Estimated by a model fitted to DFT

The nearest-neighbour pair of the F interstitial and one Sr atom in place of a host Hf atom in polar orthorhombic HfO2 was studied in ML-estimated HSE06, where its complex binding energy for total charge 0 equals 1.5 eV.
The first-neighbour pair formed by the S-on-Si substitution and substitutional S on the C site in 4H-SiC was studied in surrogate HSE06 (remark: shallow levels aren't counted), where its transition level below conduction band (+2/+1) equals 0.83 eV.
The Co_i-H_i complex in Si-I was studied in estimated HSE06, where its binding energy (attraction positive) for Co_i(+1) + H_i(+1) → Co_i–H_i(+2) equals -0.2 eV.
Vacancy-assisted Ag on Al sites (with V_Al) [-4] in Al2O3 in R-3c (corundum) was studied in ML-estimated r2SCAN, where its migration barrier equals 2.39 eV.